Output of a DFT surrogate (not simulated directly).

monoclinic Rb3LiAgHg3I8 (Cm, No. 8) by ML-r2SCAN+rVV10 -> hole effective mass m_h* 1.51 m₀